Machine-learning estimates, not calculations

ML-predicted r2SCAN+rVV10 predicts that the Sr(111)/SrMoO₃(110) (cubic perovskite structure) interface (remark: this method has passed no lab check, and failed one on pairs that react) has an interface separation energy of 1.5 J/m^2.

ML-predicted r2SCAN+rVV10 predicts that a Bi(0001) [R3̄m]/Co₂MnSi(111) [Fm3̄m] stack has a work of separation per unit area of 2 J/m^2.

ML-predicted r2SCAN+rVV10 predicts that a GdGaO₃(100) [Pnma]/As₂Se₃(010) [P2₁/c] stack has a work of separation per unit area of 0.4 J/m^2.

ML-predicted r2SCAN+rVV10 predicts that Cc Cu2SnS3(010) on P63mc ZnO(11-20) has a work of separation per unit area of 0.7 J/m^2.

ML-predicted r2SCAN+rVV10 predicts that Pm-3n Mo3Si(110) on P2/c MgWO4(010) (remark: this method failed a lab check: work of separation) has a work of separation per unit area of 1.4 J/m^2.

ML-predicted r2SCAN+rVV10 predicts that a PtCoO₂(0001) [R3̄m]/TiRu(111) [Pm3̄m] stack has a work of separation per unit area of 6.2 J/m^2.

ML-predicted r2SCAN+rVV10 predicts that Pnma TiSi(210) on R-3 Mo3Te4(10-11) has a work of separation per unit area of 1.3 J/m^2.

ML-predicted r2SCAN+rVV10 predicts that a Pd₃Sn(111) [Pm3̄m]/MgAg(111) [Pm3̄m] stack has a work of separation per unit area of 2.4 J/m^2.

ML-predicted r2SCAN+rVV10 predicts that Fm-3m Na2S(111) on R-3m GaGeTe(0001) has a work of separation per unit area of 0.2 J/m^2.

ML-predicted r2SCAN+rVV10 gives a WC(101̄1) [P6̄m2]/TaO₂(100) [P4₂/mnm] stack a work of separation per unit area of 3 J/m^2.

ML-predicted r2SCAN+rVV10 gives Pm-3m MgPd(100) on P63/mmc La(0001) a work of separation per unit area of 3.1 J/m^2.

ML-predicted r2SCAN+rVV10 gives a Nb₂C(100) [Pnma]/BeSe(100) [F4̄3m] stack (remark: this method failed a lab check: work of separation) a work of separation per unit area of 2.7 J/m^2.

ML-predicted r2SCAN+rVV10 gives Ibam Ba2ZnAs2(010) on P4/ncc Sr3SiO5(101) a work of separation per unit area of 0.8 J/m^2.

ML-predicted r2SCAN+rVV10 predicts that a Pd₃Sn(111) [Pm3̄m]/Ti₃AlC(111) [Pm3̄m] stack has a work of separation per unit area of 4.2 J/m^2.

ML-predicted r2SCAN+rVV10 predicts that a W₂C(101) [Pbcn]/Ti₅Si₄(100) [P4₁2₁2] stack has a work of separation per unit area of 4.9 J/m^2.

ML-predicted r2SCAN+rVV10 gives a SbI₃(011̄2) [R3̄]/V₂MoO₈(010) [Cmm2] stack a work of separation per unit area of 0.4 J/m^2.

ML-predicted r2SCAN+rVV10 predicts that a K₂MgH₄(001) [I4/mmm]/LaSF(101) [P4/nmm] stack has a work of separation per unit area of 0.4 J/m^2.

ML-predicted r2SCAN+rVV10 gives the Fe(110)/AlPO₄(101̄2) (berlinite structure) interface (remark: this method failed a lab check: a work of adhesion's change between two substrates) an interface separation energy of 1.4 J/m^2.

ML-predicted r2SCAN+rVV10 gives an YGe(001) [Cmcm]/BaMoO₃(100) [Pm3̄m] stack a work of separation per unit area of 2.2 J/m^2.

ML-predicted r2SCAN+rVV10 gives a Ti₅Si₃(101̄1) [P6₃/mcm]/LaCu₂(101̄0) [P6/mmm] stack a work of separation per unit area of 3.4 J/m^2.

ML-predicted r2SCAN+rVV10 gives an Ag(110) [Fm3̄m]/K₂PdCl₄(100) [P4/mmm] stack (remark: this method failed a lab check: work of separation) a work of separation per unit area of 0.5 J/m^2.

ML-predicted r2SCAN+rVV10 gives a Pb₂ZrTiO₆(100) [I4mm] [perovskite (110)]/BeTe(100) [F4̄3m] stack a work of separation per unit area of 2 J/m^2.

ML-predicted r2SCAN+rVV10 gives Fd-3m LaMg2(110) on I-42m Cu2ZnGeSe4(101) (remark: this method failed a lab check: work of separation) a work of separation per unit area of 2.4 J/m^2.

ML-predicted r2SCAN+rVV10 predicts that a Pt₂B(0001) [P6₃/mmc]/Bi₂OS₂(001) [P4/nmm] stack (remark: this method failed a lab check: work of separation) has a work of separation per unit area of 1.2 J/m^2.

ML-predicted r2SCAN+rVV10 gives a Sc₅Si₃(101̄0) [P6₃/mcm]/PdGa(110) [P2₁3] stack a work of separation per unit area of 3.1 J/m^2.

ML-predicted r2SCAN+rVV10 gives a Co₂MnSi(111) [Fm3̄m]/TiAl(110) [P4/mmm] stack a work of separation per unit area of 4.1 J/m^2.

ML-predicted r2SCAN+rVV10 gives a TiRe(110) [Pm3̄m]/ZrW₂(110) [Fd3̄m] stack a work of separation per unit area of 5.5 J/m^2.

ML-predicted r2SCAN+rVV10 predicts that a Cu₆Sn₅(001) [C2/c]/W₂B(101) [I4/mcm] stack has a work of separation per unit area of 3.4 J/m^2.

ML-predicted r2SCAN+rVV10 predicts that a Rb₂ZnCl₄(010) [Pnma]/KBr(110) [Fm3̄m] stack has a work of separation per unit area of 0.3 J/m^2.

ML-predicted r2SCAN+rVV10 predicts that an YMg(100) [Pm3̄m]/NdHg(111) [Pm3̄m] stack has a work of separation per unit area of 2.1 J/m^2.

ML-predicted r2SCAN+rVV10 gives the Pd(001)/Ti-terminated Ti₃AlC₂(0001) (312 MAX structure) interface (remark: this method has passed no lab check, and failed one on pairs that react) an interface separation energy of 5.8 J/m^2.

ML-predicted r2SCAN+rVV10 gives a SrCO₃(001) [Pnma]/ZnTiO₃(0001) [R3̄] stack a work of separation per unit area of 0.9 J/m^2.